# Values estimated by a neural network for known or invented materials

compound; symmetry; functional; phonon-limited resistivity at 300 K [μΩ cm]
HfH2; I4/mmm; ML-r²SCAN; 14.2
HfGa3; I4/mmm; ML-PBEsol+SOC; 12.3
Er4Rh7Si6; C2/m; ML-r²SCAN; 56
Mg2ZnTe2Rh3; Cmmm; ML-r²SCAN; 40.5
LaSi3; Pm-3m; ML-r²SCAN; 25.4
LiSr4Tm3S8; R-3m; ML-r²SCAN; 26.6
Mn10Tl4Pb4O9; Cm; ML-PBEsol; 107
LuHf3Co4Ge3Si; P-6m2; ML-PBEsol; 66
Ho2AlCu2; Cmmm; ML-r²SCAN; 35.9
Mn2GaSi; P2_1; ML-r²SCAN; 68
EuZn11; I4_1/amd; ML-PBEsol+SOC; 23.3
Mn10ZnIn3SnIr4; Fm-3m; ML-PBEsol+SOC; 88
SmAgTe13Pd2Pt4; Imm2; ML-r²SCAN; 82
NbCuMg; Cmcm; ML-r²SCAN; 18.1
CaHgC4; P6/mmm; ML-r²SCAN; 10.9
PrPd3Au2; P6/mmm; ML-r²SCAN; 19.8
Mg5B4; P-1; ML-r²SCAN; 11.0
Sc13Ga6N2O; P2_1/m; ML-r²SCAN; 151
CoPdTe4; P2/m; ML-PBEsol+SOC; 27.6
ScNiGe; Pnma; ML-r²SCAN; 32.9
Sc2ZnP; Amm2; ML-r²SCAN; 39.1
Ni6Zn5Al; P2/m; ML-PBEsol; 4.12
Sn4GeS3; P4/mmm; ML-r²SCAN; 54
PtCaSn; P-6m2; ML-PBEsol+SOC; 22.0